Output of a DFT surrogate for known or invented materials (not first-principles results)

compound, method, remark, work of separation [J/m²]
cubic TiC(100) on a trigonal Ge2Sb2Te5(0001) substrate, ML-r²SCAN+rVV10, this method failed a lab check, 0.47